Nb48Si15As in No. 1 by ML-r2SCAN → shear modulus 79 GPa
GaPdLa2 in No. 51 by ML-r2SCAN → ΔEf -0.7 eV/atom
Al0.75Ga0.25As0.25Sb0.75/CdSe on InP(001) by ML-HSE06 + spin-orbit coupling (remark: this method failed a lab check) → CBO (CdSe − Al0.75Ga0.25As0.25Sb0.75) -1.1 eV
a-Si24.2Al7.2Zn4.7O63.9 by ML-r2SCAN (remark: a learned potential made the glass) → static relative permittivity 5.1
β-AlGaO3/β-Al0.5In0.25Ga1.25O3 heterostructure grown on β-Al0.5In0.5GaO3(010) by an ML model of a dielectric-dependent hybrid + spin-orbit coupling (remark: this method failed a lab check) → CBO (β-Al0.5In0.25Ga1.25O3 − β-AlGaO3) -0.7 eV
(101)-oriented InBeBO4 surface in No. 24 by ML-r2SCAN → ionisation energy 6.3 eV
Ge5Si3O16 in No. 65 by ML-HSE06 → high-frequency dielectric constant 3.6
amorphous TaNiTi alloy (atomic ratio Ta:Ni:Ti = 69:21:10) by ML-r2SCAN (remark: a learned potential made the glass) → mass per unit volume 14.3 g/cm^3
a-Zr28Si5.3O66.7 by ML-r²SCAN+rVV10 (remark: a learned potential made the glass) → E-modulus 127 GPa
Bi6ZnLuKTe6Se6 in No. 63 by ML-r2SCAN → ΔEf -0.6 eV/atom
NiCo4ZnO8 in No. 74, O vacancy diffusion, ion charge: -2, path: the easiest by ML-HSE06 on a learned potential's paths → E_mig 1.5 eV
InxGa1−xSb (x = 0.5625)/CdTe heterostructure grown on MgTe(001) by ML-HSE06 + spin-orbit coupling (remark: this method failed a lab check) → VBO (In0.5625Ga0.4375Sb − CdTe) 0.7 eV